A fitted model's guesses (not simulated directly).

We ran ML-HSE06 + spin-orbit coupling on InGaAs (6.25% In)/InAlAs (87.5% In), coherently strained to (001)-oriented AlAs (remark: this method failed a lab check) and found that its valence band offset Ev(In0.0625Ga0.9375As) − Ev(In0.875Al0.125As) is -0.20 eV.
We ran ML-HSE06 + spin-orbit coupling on In0.5Al0.125Ga0.375As/GaAsSb (43.75% Sb), coherently strained to (001)-oriented GaAs (remark: this method failed a lab check) and found that its valence band offset Ev(In0.5Al0.125Ga0.375As) − Ev(GaAs0.5625Sb0.4375) is -0.48 eV.
We ran ML-HSE06 + spin-orbit coupling on InGaN (31.25% In)/AlGaN (75% Al), coherently strained to (0001)-oriented In0.0625Ga0.9375N (remark: this method failed a lab check) and found that its valence band offset Ev(In0.3125Ga0.6875N) − Ev(Al0.75Ga0.25N) is 0.70 eV.
We ran ML-HSE06 + spin-orbit coupling on ZnS/AlPSb (6.25% Sb), coherently strained to (001)-oriented InP (remark: this method failed a lab check) and found that its valence band offset Ev(ZnS) − Ev(AlP0.9375Sb0.0625) is -0.72 eV.
When InGaN (37.5% In)/AlGaN (56.25% Al), coherently strained to (10−10)-oriented Cd0.25Zn0.75O is calculated with ML-HSE06 + spin-orbit coupling (remark: this method failed a lab check), the valence band offset Ev(In0.375Ga0.625N) − Ev(Al0.5625Ga0.4375N) is 0.38 eV.
We ran ML-HSE06 + spin-orbit coupling on ZnCdSe (56.25% Zn)/GaAsSb (50% Sb), coherently strained to (001)-oriented Zn0.625Cd0.375Se (remark: this method failed a lab check) and found that its valence band offset Ev(Zn0.5625Cd0.4375Se) − Ev(GaAs0.5Sb0.5) is -1.29 eV.
When In0.6875Al0.25Ga0.0625As/AlGaSb (25% Al), coherently strained to (001)-oriented InAs is calculated with ML-HSE06 + spin-orbit coupling (remark: this method failed a lab check), the valence band offset Ev(In0.6875Al0.25Ga0.0625As) − Ev(Al0.25Ga0.75Sb) is -0.55 eV.
When In0.0625Ga0.9375As/Al0.5625Ga0.4375As0.75P0.25 on GaP0.6875Sb0.3125(110) is calculated with ML-HSE06 + spin-orbit coupling (remark: this method failed a lab check), the valence band offset Ev(In0.0625Ga0.9375As) − Ev(Al0.5625Ga0.4375As0.75P0.25) is 0.46 eV.
We ran ML-HSE06 + spin-orbit coupling on Si0.5625Ge0.3125Sn0.125/Si, coherently strained to (110)-oriented Si (remark: this method failed a lab check) and found that its valence band offset Ev(Si0.5625Ge0.3125Sn0.125) − Ev(Si) is 0.78 eV.
When InGaP (50% In)/Al0.6875Ga0.3125As0.6875P0.3125, coherently strained to (110)-oriented Al0.1875Ga0.8125As is calculated with ML-HSE06 + spin-orbit coupling (remark: this method failed a lab check), the valence band offset Ev(In0.5Ga0.5P) − Ev(Al0.6875Ga0.3125As0.6875P0.3125) is 0.02 eV.
When InP/InAlAs (43.75% In), coherently strained to (001)-oriented GaAs is calculated with ML-HSE06 + spin-orbit coupling (remark: this method failed a lab check), the valence band offset Ev(InP) − Ev(In0.4375Al0.5625As) is -0.15 eV.
We ran ML-HSE06 + spin-orbit coupling on ZnSTe (50% Te)/AlP, coherently strained to (001)-oriented GaAs (remark: this method failed a lab check) and found that its valence band offset Ev(ZnS0.5Te0.5) − Ev(AlP) is 0.48 eV.
We ran ML-HSE06 + spin-orbit coupling on ZnMgS (18.75% Zn)/ZnSSe (50% Se), coherently strained to (001)-oriented Zn0.875Cd0.125Se (remark: this method failed a lab check) and found that its valence band offset Ev(Zn0.1875Mg0.8125S) − Ev(ZnS0.5Se0.5) is -1.22 eV.
When In0.0625Ga0.9375As0.75P0.25/In0.1875Al0.8125As0.125Sb0.875, coherently strained to (110)-oriented InAs is calculated with ML-HSE06 + spin-orbit coupling (remark: this method failed a lab check), the valence band offset Ev(In0.0625Ga0.9375As0.75P0.25) − Ev(In0.1875Al0.8125As0.125Sb0.875) is -0.05 eV.
When ZnCdSe (37.5% Zn)/In0.25Al0.75As0.625Sb0.375, coherently strained to (001)-oriented GaAs is calculated with ML-HSE06 + spin-orbit coupling (remark: this method failed a lab check), the valence band offset Ev(Zn0.375Cd0.625Se) − Ev(In0.25Al0.75As0.625Sb0.375) is -1.11 eV.
When InGaAs (50% In)/In0.125Al0.75Ga0.125As0.4375Sb0.5625, coherently strained to (001)-oriented GaSb is calculated with ML-HSE06 + spin-orbit coupling (remark: this method failed a lab check), the valence band offset Ev(In0.5Ga0.5As) − Ev(In0.125Al0.75Ga0.125As0.4375Sb0.5625) is 0.06 eV.